Surrogate-model predictions

Within ML-predicted HSE, the (As_Si + S_Ge) complex in zinc-blende SiGe (ordered arrangement of the alloy atoms) is found to have a pair binding energy (positive means attraction) for (As_Si–S_Ge)• from As_Si• + S_Ge× of 1.09 eV.

The (Sc_Hf + Y_Zr) complex in monoclinic HZO [Pc] (ordered arrangement of the alloy atoms) was studied in ML-estimated HSE, where its pair binding energy (positive means attraction) for E_F at the CBM equals -0.14 eV.

B on Al's site next to interstitial C in wurtzite AlN [P63mc] was studied in estimated HSE, where its pair binding energy (positive means attraction) for (B_Al–C_i)′ from B_Al× + C_i′ equals 1.63 eV.

Within ML-estimated HSE, the (C_W + Li_W) complex in 2H-tungsten diselenide is found to have a pair binding energy (positive means attraction) for (C_W–Li_W)′′ from C_W′ + Li_W′ of 0.92 eV.

Within surrogate HSE, the (Cu_i + Cu_i) complex in molybdenite (molybdenum disulfide) [P63/mmc] is found to have a pair binding energy (positive means attraction) for neutral defects of 0.88 eV.

Within ML-HSE, the (Se_O + O_i) complex in orthorhombic hafnium oxide [Pca21] is found to have a pair binding energy (positive means attraction) for (Se_O–O_i)••••• from Se_O•••• + O_i• of 1.87 eV.

Within estimated HSE, the (Va_B + Mn_i) complex in cubic boron nitride is found to have a pair binding energy (positive means attraction) for neutral defects of 8.17 eV.

F on O's site next to Se on O's site in cubic Y2O3 [Ia-3] was studied in surrogate HSE, where its pair binding energy (positive means attraction) for (F_O–Se_O)••••• from F_O• + Se_O•••• equals -0.8 eV.

Within ML-HSE, the (Hf_Ga + Mg_Ga) complex in wurtzite gallium nitride [P63mc] is found to have a pair binding energy (positive means attraction) for neutral defects of 3.61 eV.

Within ML-estimated HSE, the (Li_Ga + C_i) complex in zinc-blende gallium arsenide is found to have a pair binding energy (positive means attraction) for neutral defects of 1.99 eV.

The (C_Ge + Se_Ge) complex in germanium-I was studied in ML-estimated HSE, where its pair binding energy (positive means attraction) for (C_Ge–Se_Ge)• from C_Ge× + Se_Ge•• + e⁻ equals 0.19 eV.

Ca on Ga's site next to Hf on Ga's site in InGaZnO4 [P2/m] (an ordered alloy) was studied in ML-HSE, where its pair binding energy (positive means attraction) for (Ca_Ga–Hf_Ga)× from Ca_Ga′ + Hf_Ga• equals 0.5 eV.

The (Va_O + Fe_i) complex in cubic scandium oxide [Ia-3] was studied in ML-predicted HSE, where its pair binding energy (positive means attraction) for neutral defects equals 0.89 eV.

The (Li_i + Ni_i) complex in beta-gallium oxide was studied in surrogate HSE, where its pair binding energy (positive means attraction) for (Li_i–Ni_i)• from Li_i• + Ni_i× equals 0.19 eV.

Within ML-predicted HSE, interstitial Cl next to interstitial N in theta-Al2O3 [C2/m] is found to have a pair binding energy (positive means attraction) for (Cl_i–N_i)× from Cl_i× + N_i× of 1.32 eV.

Interstitial chlorine adjacent to interstitial vanadium in diamond cubic silicon was studied in ML-estimated HSE, where its pair binding energy (positive means attraction) for neutral defects equals 1.41 eV.

The (Cl_C + Ti_Si) complex in 4H-silicon carbide [P63mc] was studied in estimated HSE, where its pair binding energy (positive means attraction) for neutral defects equals 1.44 eV.

Within ML-HSE, the (Si_Ge + Ti_Ge) complex in α-quartz germanium dioxide [P3121] is found to have a pair binding energy (positive means attraction) for neutral defects of 0.01 eV.

The (Cd_In + Hf_In) complex in zinc-blende indium phosphide was studied in ML-HSE, where its pair binding energy (positive means attraction) for neutral defects equals 1.67 eV.

As on O's site next to interstitial Cu in alpha-quartz SiO2 [P3221] was studied in ML-estimated HSE, where its pair binding energy (positive means attraction) for (As_O–Cu_i)′′ from As_O′ + Cu_i′ equals 0.34 eV.

Within ML-estimated HSE, Si on O's site next to interstitial Be in hexagonal La2O3 [P-3m1] is found to have a pair binding energy (positive means attraction) for (Si_O–Be_i)•••• from Si_O•• + Be_i•• of 0 eV.

The (Cu_In + Sn_In) complex in bixbyite indium oxide was studied in estimated HSE, where its pair binding energy (positive means attraction) for (Cu_In–Sn_In)′ from Cu_In′′ + Sn_In• equals 0.76 eV.

The (C_S + Ga_W) complex in tungstenite (tungsten disulfide) [P63/mmc] was studied in surrogate HSE, where its pair binding energy (positive means attraction) for neutral defects equals 0.21 eV.

Within surrogate HSE, the (Na_Zr + Sb_Zr) complex in zircon (ZrSiO4) is found to have a pair binding energy (positive means attraction) for neutral defects of 4.31 eV.

The (Ca_Sn + N_O) complex in rutile tin dioxide was studied in surrogate HSE, where its pair binding energy (positive means attraction) for neutral defects equals 1.64 eV.

The (Cd_Sn + Li_Sn) complex in α-tin monoxide [P4/nmm] was studied in ML-predicted HSE, where its pair binding energy (positive means attraction) for E_F at the VBM equals 0.26 eV.

The (Mn_Sr + Va_O) complex in tetragonal strontium titanate [I4/mcm] was studied in ML-estimated HSE, where its pair binding energy (positive means attraction) for neutral defects equals 0.88 eV.

A vacancy of Al next to interstitial H in zinc-blende AlAs [F-43m] was studied in ML-predicted HSE, where its pair binding energy (positive means attraction) for E_F at the CBM equals 0.03 eV.

Within ML-estimated HSE, the (B_Mg + Sn_Mg) complex in B1 magnesium oxide is found to have a pair binding energy (positive means attraction) for (B_Mg–Sn_Mg)′ from B_Mg′ + Sn_Mg× of 1.89 eV.

The (Zn_Ca + Co_i) complex in fluorite calcium fluoride was studied in ML-estimated HSE, where its pair binding energy (positive means attraction) for (Zn_Ca–Co_i)× from Zn_Ca× + Co_i× equals 0.92 eV.

Within ML-predicted HSE, C on O's site next to Se on O's site in monoclinic ZrO2 [P21/c] is found to have a pair binding energy (positive means attraction) for E_F at the CBM of 0.18 eV.

Within estimated HSE, the (O_P + Be_i) complex in zinc-blende gallium phosphide [F-43m] is found to have a pair binding energy (positive means attraction) for (O_P–Be_i)• from O_P• + Be_i× of 1.73 eV.